Estimated by a model fitted to DFT

At the ML-predicted HSE06 hybrid DFT level, the Si_Zr-Na_i complex in tetragonal ZrSiO4 (I4_1/amd) shows a binding energy (> 0 is attractive) for Si_Zr^0 + Na_i^+1 -> (Si_Zr-Na_i)^+1 of 0.56 eV.